Approximate values from a learned model for real and hypothetical materials.

Q: What does ML-r2SCAN+D4 give for the (0001) surface of LiBiTe2 (R-3m)?
A: The ionization potential is 4.43 eV.

Task: estimate the ML-r2SCAN result for ZrIr2 on a BAs(001) substrate.
Answer: interface energy 1.02 J/m²

Task: estimate the ML-HSE06 result for WFeBiYO6 (Pc, monoclinic).
Answer: estimated band gap 1.41 eV

Q: What does ML-r2SCAN give for Sc3Ni4P4 (Immm)?
A: The estimated band gap is 0.00 eV.

Q: What does ML-r2SCAN+rVV10 give for Ca2BaCs3Cl9 (P-3m1, trigonal)?
A: The energy of formation is -2.67 eV per atom.

Task: estimate the ML-r2SCAN result for RbNS4 (Pnma, orthorhombic).
Answer: hole mass 4.4 m_e

Q: What does ML-r2SCAN+rVV10 give for C4H2BrIN2 (Pnma, orthorhombic)?
A: The mean electron mass is 3.8 electron masses.

Task: estimate the ML-r2SCAN with HSE06 band edges result for Ir on As's site in Be2Si2AsP3 (C2) (remark: further charges may be stable).
Answer: transition level above valence band (0/-1) 1.10 eV

Q: What does ML-r2SCAN with HSE06 band edges give for LaCu2 on a β-Ga2O3(001) substrate (remark: this method failed a lab check)?
A: The electron barrier is -0.05 eV.

Q: What does ML-r2SCAN with HSE06 band edges give for CuAl on SiGe(001) (remark: this method failed a lab check)?
A: The electron barrier is 0.67 eV.

Q: What does ML-r2SCAN give for the (111) surface of Sc4Zr3O12 (P-1)?
A: The ionization potential is 6.73 eV.

Q: What does ML-r2SCAN+rVV10 with HSE06 band edges give for NiAl(110) on La2SiO5(100) (X1 oxyorthosilicate structure)?
A: The electron barrier is 2.45 eV.